Estimates for ideal, clean interfaces

Calculations on Ta (110) on a B-terminated MgB$_2$ (0001) substrate with ML-predicted r2SCAN+rVV10 (remark: this method has passed no lab check, and failed one on pairs that react) yield a work of separation W$_{sep}$ of 7.63 J/m2.
With ML-predicted r2SCAN+rVV10, we obtain for an InSe (0001) (P6$_3$/mmc)/monoclinic BiSe$_2$ (10$\bar{1}$) junction a work of separation W$_{sep}$ of 0.21 J/m2.
Calculations on Nb (110) on a Si$_2$N$_2$O (010) substrate with ML-predicted r2SCAN+rVV10 (remark: this method failed its lab check) yield a work of separation W$_{sep}$ of 2.79 J/m2.
Calculations on Fm-3m Cu(100) on Fm-3m PbS(111) with ML-predicted r2SCAN+rVV10 (remark: this method failed a lab check: work of separation) yield a work of separation W$_{sep}$ of 0.77 J/m2.
Calculations on Fd-3m ZrMo2(110) on Pm-3n Nb3Pt(110) with ML-predicted r2SCAN+rVV10 yield a work of separation W$_{sep}$ of 5.79 J/m2.
Calculations on Im-3m W(110) on I-42d CuGaSe2(101) with ML-predicted r2SCAN+rVV10 (remark: this method failed a lab check: work of separation) yield a work of separation W$_{sep}$ of 2.35 J/m2.
With ML-predicted r2SCAN+rVV10, we obtain for P63/mmc Ru(0001) on R-3m NaYS2(0001) (remark: this method failed a lab check: work of separation) a work of separation W$_{sep}$ of 0.54 J/m2.
Calculations on Fm-3m ThGe(100) on Cmcm TiSi2(001) with ML-predicted r2SCAN+rVV10 yield a work of separation W$_{sep}$ of 1.9 J/m2.
With ML-predicted r2SCAN+rVV10, we obtain for I4/mcm Pt3Ge(101) on R-3m B13C2(0001) a work of separation W$_{sep}$ of 4.22 J/m2.
With ML-predicted r2SCAN+rVV10, we obtain for a tetragonal Mo$_2$B (001)/orthorhombic SrRuO$_3$ (010) junction a work of separation W$_{sep}$ of 5.58 J/m2.
Calculations on a cubic LaBi (100)/tetragonal SrZnF$_4$ (001) junction with ML-predicted r2SCAN+rVV10 (remark: this method failed a lab check: work of separation) yield a work of separation W$_{sep}$ of 0.86 J/m2.
With ML-predicted r2SCAN+rVV10, we obtain for Pm-3n Cr3Si(110) on C2 Ni5Ge3(100) a work of separation W$_{sep}$ of 5.16 J/m2.
Calculations on Fd-3m LaNi2(100) on Cmcm HfSi2(001) with ML-predicted r2SCAN+rVV10 yield a work of separation W$_{sep}$ of 3.08 J/m2.
With ML-predicted r2SCAN+rVV10, we obtain for CuPd(110) on NaF(001) (rock salt structure) (remark: this method failed a lab check: a work of adhesion's change between two substrates) a work of separation W$_{sep}$ of 0.48 J/m2.
With ML-predicted r2SCAN+rVV10, we obtain for a hexagonal SrAgP (10$\bar{1}$2)/cubic BaF$_2$ (111) junction a work of separation W$_{sep}$ of 0.71 J/m2.
With ML-predicted r2SCAN+rVV10, we obtain for Cu (001) on a rutile-type GeO$_2$ (100) substrate (remark: this method failed a lab check: a work of adhesion's change between two substrates) a work of separation W$_{sep}$ of 0.88 J/m2.